# ML estimates for possibly hypothetical materials (not calculations)

[ML-r2SCAN with HSE06 band edges] AgIn5S8 (space group F-43m), Cr on In's site (remark: further charges may be stable): E(1+/0) - E_VBM = 0.52 eV
[ML-HSE06] C7ScN16 (space group #1): predicted band gap = 0.69 eV
[ML-r2SCAN] Ca3Zn9Sn2 (space group Immm): predicted band gap = 0.00 eV
[ML-r2SCAN on a learned potential's paths] TaSi2 (space group P6/mmm), Si migration by the vacancy mechanism, path: the easiest: migration energy barrier = 0.42 eV